# Values estimated by a neural network for materials that may not exist

Task: estimate the ML-r2SCAN result for tetragonal Zr₂Co₂Ga₃ (I4/mmm).
Answer: elastic shear modulus 77 GPa

Q: What does ML-r2SCAN give for trigonal Y₂Mg₁₈ZnNi₁₅ (P3̄m1)?
A: The elastic shear modulus is 40.4 GPa.